ML-r²SCAN gives amorphous Fe72Zr16Sc12 (remark: a learned potential made the glass) a ΔE_form of 0.05 eV/atom.
ML-r²SCAN with HSE06 band edges predicts that a V_{O} center in Sr3Ga4O9 (space group R32) (remark: further charges may be stable) has an ε(+1/0) − Ev of 2.74 eV.
ML-r²SCAN+rVV10 predicts that Sr3SnS5 (space group I4/mcm) (at 300 K) has a lattice thermal conductivity without isotope scattering of 0.74 W m⁻¹ K⁻¹.
ML-r²SCAN+rVV10 with HSE06 band edges predicts that the cubic SrZrO3(110)/defect chalcopyrite ZnAl2Te4(001) heterojunction, lattice match 3 has a valence band discontinuity ΔEv (positive if higher in the film) of -2.79 eV.
ML-HSE06 predicts that NaAlSeS (space group I212121) has an estimated bandgap energy of 4.10 eV.
ML-r²SCAN gives the (311) facet of Y2Co6Ni (space group Fm-3m) an E_surf of 1.78 J/m2.
ML-r²SCAN with HSE06 band edges gives AlGaN2(0001) with a Ni3Si overlayer (remark: this method failed a lab check) a Schottky barrier Φn of 2.19 eV.
ML-r²SCAN with HSE06 band edges predicts that In2AsP(001) with a Hf3Ge2 overlayer (remark: this method failed a lab check) has a Schottky barrier Φn of 0.01 eV.
ML-r²SCAN+rVV10 with HSE06 band edges gives monolayer BiOI on Sn(101) (remark: this method failed a lab check) a Schottky barrier Φn of -0.37 eV.
ML-r²SCAN predicts that aluminum containing dissolved lanthanum at 650 kelvin has a GB segregation free energy of -1.80 eV.
ML-r²SCAN+U gives Zn7Cr10Rh7O33 (space group P4122) (at 300 K) a lattice thermal conductivity without isotope scattering of 26.9 W m⁻¹ K⁻¹.
an ML model of a learned potential predicts that melt-quenched amorphous (Al2O3)0.362(Sc2O3)0.213(SiO2)0.425 has a dens. of 2.93 g cm⁻³.
ML-r²SCAN gives the (010) facet of PaZr2O2N3 (space group Cmcm) a VBM depth below vacuum of 5.76 eV.
ML-HSE06 gives CeNiN2 (space group P3m1) a heat of formation of -0.81 eV/atom.
ML-r²SCAN gives the (010) facet of ZnMn2O5 (space group Cmcm) a VBM depth below vacuum of 6.74 eV.
ML-r²SCAN with HSE06 band edges gives AlN(0001) with an YSn3 overlayer (remark: this method failed a lab check) a Schottky barrier Φn of 2.41 eV.
ML-r²SCAN predicts that La3Ti2TaO11 (space group Pmc21) has a static dielectric constant ε0 of 56.2.
ML-r²SCAN+rVV10 and HSE06 gives TiOCl2 (titanyl chloride) (space group Immm) a static dielectric constant ε0 of 31.0.
ML-GW (G₀W₀@r²SCAN) predicts that La7Al5BiIr3O24 (space group P-1) has an estimated bandgap energy of 3.04 eV.
ML-HSE06 gives NbV2Fe2CoO12 (space group I41/amd) a heat of formation of -2.09 eV/atom.
ML-r²SCAN+rVV10 with HSE06 band edges predicts that a V_{Cs} center in Cs2NaLuCl6 (space group Fm-3m) (remark: further charges may be stable) has an ε(0/−1) − Ev of 1.48 eV.
ML-r²SCAN gives SrCaZn3Si2Pt3 (space group Imm2) a plasma energy of 4.53 eV.
ML-r²SCAN gives the (31-1) surface of LiSnF5 (space group C2/c) a VBM depth below vacuum of 9.85 eV.
ML-r²SCAN+rVV10 predicts that melt-quenched amorphous (In2O3)0.299(GeO2)0.39(PbO)0.312 (remark: a learned potential made the glass) has a dens. of 6.49 g cm⁻³.
ML-r²SCAN gives the (010) facet of K2WSe3 (space group C2/m) an E_surf of 0.17 J/m2.
ML-r²SCAN+D3 predicts that melt-quenched amorphous Ge11Si24Se26S39 (at.%) (remark: a learned potential made the glass) has an energy of formation per atom of -0.44 eV/atom.
ML-r²SCAN predicts that AlAs(110) with an AuAl2 overlayer has a γ_int of 1.07 J/m2.
ML-r²SCAN gives Ba2CaOsO6 (space group P21/c) an estimated bandgap energy of 0.00 eV.
ML-HSE06+D3 predicts that ZnRa2Se3 (space group Cc) has a heat of formation of -1.70 eV/atom.
ML-r²SCAN+rVV10 with HSE06 band edges gives the cubic MgRh2O4(111)/TiO2(100) (P42/mnm) heterojunction a valence band discontinuity ΔEv (positive if higher in the film) of 1.60 eV.
ML-r²SCAN+U and HSE06 gives La2MgFeO6 (space group C2/m) an optical permittivity ε_opt of 5.13.
ML-r²SCAN predicts that Ni2Mg(PO4)2 (space group C2) has an effective hole mass of 8.5 m₀.